Predictions of a model fitted to DFT (not first-principles results):

We ran ML-r2SCAN+rVV10 on monolayer MoSe2 on Pt(110) and found that its Wad (unrelaxed) is 1.51 J m-2.
We ran ML-r2SCAN+rVV10 on the VN(100)/ML MoS2 contact and found that its Wad (unrelaxed) is 0.68 J m-2.
When monolayer Bi2Te3 on Ni(111) is calculated with ML-r2SCAN+rVV10, the Wad (unrelaxed) is 1.48 J m-2.
We ran ML-r2SCAN+rVV10 on the VSe2/ML ZrS3 contact and found that its Wad (unrelaxed) is 0.29 J m-2.
We ran ML-r2SCAN+rVV10 on monolayer WSi2N4 on Nb(100) and found that its Wad (unrelaxed) is 0.79 J m-2.
When the Fe(100)/ML SnS2 contact is calculated with ML-r2SCAN+rVV10, the Wad (unrelaxed) is 6.15 J m-2.
When the TiSe2/ML PtTe2 contact is calculated with ML-r2SCAN+rVV10, the Wad (unrelaxed) is 0.30 J m-2.
When the AuAl2(111)/ML SnS2 contact is calculated with ML-r2SCAN+rVV10, the Wad (unrelaxed) is 3.06 J m-2.
When the Mg(10-10)/ML MoS2 contact is calculated with ML-r2SCAN+rVV10, the Wad (unrelaxed) is 0.66 J m-2.
We ran ML-r2SCAN+rVV10 on the PtTe/ML ZrNCl contact and found that its Wad (unrelaxed) is 0.23 J m-2.
When the Mo(110)/ML ZrSe3 contact is calculated with ML-r2SCAN+rVV10, the Wad (unrelaxed) is 3.31 J m-2.
When the VTe2/ML BiOI contact is calculated with ML-r2SCAN+rVV10, the Wad (unrelaxed) is 0.23 J m-2.